W-Co-P-Zr glass (15 at.% Co, 15 at.% P and 11 at.% Zr, balance W) | ML-r2SCAN (remark: a learned potential made the glass; the modulus is about 15% above a fully relaxed glass's) | Young's modulus 195 GPa
bismuth silicon oxide glass (Si/(Bi+Si) = 0.38) | ML-r2SCAN+rVV10 (remark: a learned potential made the glass) | Young's modulus 54 GPa
amorphous Mn83Sr10Mg7 oxynitride with 49% N | ML-r2SCAN+rVV10 (remark: a learned potential made the glass) | Young's modulus 69 GPa
SiC0.515 glass (2.324 g/cm3) | ML-r2SCAN+rVV10 (remark: a learned potential made the glass) | Young's modulus 149 GPa
silicon lithium oxide glass (Si0.97Li0.03O1.955) | ML-r2SCAN+rVV10 (remark: a learned potential made the glass) | Young's modulus 68 GPa
zirconium titanium lanthanum oxide glass (Ti/(Zr+Ti+La) = 0.2, La/(Zr+Ti+La) = 0.12) | ML-r2SCAN+rVV10 (remark: a learned potential made the glass) | Young's modulus 128 GPa
amorphous Al55Ta23B22 oxide | ML-r2SCAN+rVV10 (remark: a learned potential made the glass) | Young's modulus 109 GPa
Se-Bi-S glass (45 at.% Bi and 9 at.% S, balance Se) | ML-r2SCAN+rVV10 (remark: a learned potential made the glass) | Young's modulus 24.6 GPa
titanium zirconium lutetium oxide glass (Zr/(Ti+Zr+Lu) = 0.3, Lu/(Ti+Zr+Lu) = 0.21) | ML-r2SCAN+rVV10 (remark: a learned potential made the glass) | Young's modulus 126 GPa
Te-Na-Sb glass (6 at.% Na and 5 at.% Sb, balance Te) | ML-r2SCAN+rVV10 (remark: a learned potential made the glass) | Young's modulus 20.1 GPa
B-Mg-Nb glass (33 at.% Mg and 31 at.% Nb, balance B) | ML-r2SCAN (remark: a learned potential made the glass; the modulus is about 15% above a fully relaxed glass's) | Young's modulus 115 GPa
niobium zirconium zinc oxide glass (Zr/(Nb+Zr+Zn) = 0.42, Zn/(Nb+Zr+Zn) = 0.04) | ML-r2SCAN+rVV10 (remark: a learned potential made the glass) | Young's modulus 97 GPa
niobium tantalum titanium bismuth oxide glass (Ta/(Nb+Ta+Ti+Bi) = 0.23, Ti/(Nb+Ta+Ti+Bi) = 0.23, Bi/(Nb+Ta+Ti+Bi) = 0.23) | ML-r2SCAN+rVV10 (remark: a learned potential made the glass) | Young's modulus 78 GPa
amorphous Ge33Na11Se56 | ML-r2SCAN+rVV10 (remark: a learned potential made the glass) | Young's modulus 22.0 GPa
amorphous C51Ba30Hf19 oxide | ML-r2SCAN+rVV10 (remark: a learned potential made the glass) | Young's modulus 50.3 GPa
amorphous Sn51In28Hf14Ga7 oxide | ML-r2SCAN+rVV10 (remark: a learned potential made the glass) | Young's modulus 125 GPa
silicon aluminum magnesium oxide glass (Al/(Si+Al+Mg) = 0.33, Mg/(Si+Al+Mg) = 0.07) | ML-r2SCAN+rVV10 (remark: a learned potential made the glass) | Young's modulus 83 GPa
B-Bi-O glass (cation ratio B:Bi = 67:33) | ML-r2SCAN+rVV10 (remark: a learned potential made the glass) | Young's modulus 47.1 GPa
Mg-As-Se glass (25 at.% As and 21 at.% Se, balance Mg) | ML-r2SCAN+rVV10 (remark: a learned potential made the glass) | Young's modulus 50.2 GPa
amorphous Sn76Zn12W12 oxide | ML-r2SCAN+rVV10 (remark: a learned potential made the glass) | Young's modulus 113 GPa
amorphous Hf57La28Zr15 oxide | ML-r2SCAN+rVV10 (remark: a learned potential made the glass) | Young's modulus 121 GPa
Fe-Ga-Hf glass (31 at.% Ga and 3 at.% Hf, balance Fe) | ML-r2SCAN (remark: a learned potential made the glass; the modulus is about 15% above a fully relaxed glass's) | Young's modulus 121 GPa
amorphous Zn61Si28W11 oxide | ML-r2SCAN+rVV10 (remark: a learned potential made the glass) | Young's modulus 73 GPa
Te-In-Sb glass (32 at.% In and 27 at.% Sb, balance Te) | ML-r2SCAN+rVV10 (remark: a learned potential made the glass) | Young's modulus 29.4 GPa